1. orthorhombic Ca2Sn(001)/tetragonal CuInS2(103) heterostructure: ML-r2SCAN+rVV10 with HSE06 band edges valence offset (film less substrate) 0.89 eV
2. tetragonal BiOI(001)/orthorhombic CaNb2O4(100) heterostructure, lattice match 2: ML-r2SCAN+rVV10 with HSE06 band edges valence offset (film less substrate) -2.29 eV
3. Pnma MoO3(100) on P213 OsSi(110): ML-r2SCAN+rVV10 with HSE06 band edges valence offset (film less substrate) -2.71 eV
4. rhombohedral AgScO2(0001)/tetragonal Pb2ZrTiO6(110) [perovskite (100)] heterostructure, lattice match 2: ML-r2SCAN+rVV10 with HSE06 band edges valence offset (film less substrate) 0.48 eV
5. cubic KBr(110)/tetragonal SnO2(110) heterostructure, lattice match 2: ML-r2SCAN+rVV10 with HSE06 band edges valence offset (film less substrate) 0.37 eV
6. R-3m RbTmS2(10-14) on Pnma SrCaSi(001): ML-r2SCAN+rVV10 with HSE06 band edges (remark: 4f levels left out) valence offset (film less substrate) -2.64 eV
7. monoclinic As2Te3(001)/rhombohedral NaTmS2(10-14) heterostructure: ML-r2SCAN+rVV10 with HSE06 band edges (remark: 4f levels left out) valence offset (film less substrate) 1.16 eV
8. cubic NaBr(100)/cubic Cs2PbCl6(110) heterostructure: ML-r2SCAN+rVV10 with HSE06 band edges valence offset (film less substrate) 1.27 eV
9. trigonal CaO2H2(0001)/cubic SrTe(100) heterostructure: ML-r2SCAN+rVV10 with HSE06 band edges valence offset (film less substrate) -3.00 eV
10. β-YSF(0001)/InSe(0001) (P-6m2) heterostructure: ML-r2SCAN+rVV10 with HSE06 band edges valence offset (film less substrate) -0.97 eV
11. orthorhombic KO(010)/orthorhombic AlGaN2(100) [wurtzite (11-20)] heterostructure: ML-r2SCAN+rVV10 with HSE06 band edges valence offset (film less substrate) -0.25 eV
12. I4/mmm SnF4(001) on Imma Zn2SnO4(101) [spinel (111)]: ML-r2SCAN+rVV10 with HSE06 band edges valence offset (film less substrate) -4.70 eV
13. F-43m ZnSe(111)B on Pmn21 Ag3PSe4(010), fit 2: ML-r2SCAN+rVV10 with HSE06 band edges valence offset (film less substrate) 0.07 eV
14. TiO2(101) (I4_1/amd)/orthorhombic PdP2O6(010) heterostructure: ML-r2SCAN+rVV10 with HSE06 band edges valence offset (film less substrate) 0.29 eV
15. cubic KTaO3(100)/cubic BP(110) heterostructure: ML-r2SCAN+rVV10 with HSE06 band edges valence offset (film less substrate) -1.93 eV
16. trigonal GeO2(10-10)/perovskite SrBiO3(011) heterostructure: ML-r2SCAN+rVV10 with HSE06 band edges valence offset (film less substrate) -3.01 eV
17. rhombohedral RbErO2(0001)/trigonal SnSe2(0001) heterostructure: ML-r2SCAN+rVV10 with HSE06 band edges (remark: 4f levels left out) valence offset (film less substrate) 0.39 eV
18. cubic Mg2Sn(110)/cubic ZnS(110) heterostructure: ML-r2SCAN+rVV10 with HSE06 band edges valence offset (film less substrate) 2.38 eV
19. I-42d CuInTe2(103) on I4/mmm Ca4P2O(101): ML-r2SCAN+rVV10 with HSE06 band edges valence offset (film less substrate) 0.33 eV
20. scheelite CaWO4(001)/trigonal Ge2As2Te5(0001) heterostructure: ML-r2SCAN+rVV10 with HSE06 band edges valence offset (film less substrate) -3.76 eV
21. P4/mbm RbAlF4(100) on R-3m KDyO2(10-14): ML-r2SCAN+rVV10 with HSE06 band edges (remark: 4f levels left out) valence offset (film less substrate) -4.17 eV
22. Fm-3m CsH(100) on P42/mnm NiF2(100): ML-r2SCAN+rVV10 with HSE06 band edges valence offset (film less substrate) 4.31 eV
23. cubic BaZrO3(100)/trigonal SrMg2Sb2(0001) heterostructure: ML-r2SCAN+rVV10 with HSE06 band edges valence offset (film less substrate) -3.68 eV
24. rhombohedral Ga3PO7(11-20)/tetragonal Hg2GeSe4(001) heterostructure: ML-r2SCAN+rVV10 with HSE06 band edges valence offset (film less substrate) -2.11 eV
25. cubic ZnSe(110)/ε-GaSe(0001) heterostructure: ML-r2SCAN+rVV10 with HSE06 band edges valence offset (film less substrate) -0.68 eV
26. anti-Ruddlesden–Popper Ca4Bi2O(001)/tetragonal AgInSe2(110) heterostructure: ML-r2SCAN+rVV10 with HSE06 band edges valence offset (film less substrate) 1.22 eV
27. trigonal La2O3(0001)/benitoite-type BaTiSi3O9(0001) heterostructure: ML-r2SCAN+rVV10 with HSE06 band edges valence offset (film less substrate) 0.84 eV
28. orthorhombic GeSe(100)/orthorhombic PbBr2(001) heterostructure: ML-r2SCAN+rVV10 with HSE06 band edges valence offset (film less substrate) 1.93 eV
29. orthorhombic LaInO3(001)/tetragonal BaTiO3(110) heterostructure, lattice match 2: ML-r2SCAN+rVV10 with HSE06 band edges valence offset (film less substrate) 0.23 eV
30. P63/mmc BN(0001) on P4/nmm LaOF(001): ML-r2SCAN+rVV10 with HSE06 band edges valence offset (film less substrate) 0.23 eV
31. Pmc21 InGaN2(110) [wurtzite (10-10)] on R-3m B6As(01-12): ML-r2SCAN+rVV10 with HSE06 band edges valence offset (film less substrate) -0.28 eV
32. cubic GaN(110)/trigonal Pd3P2S8(0001) heterostructure: ML-r2SCAN+rVV10 with HSE06 band edges valence offset (film less substrate) 0.98 eV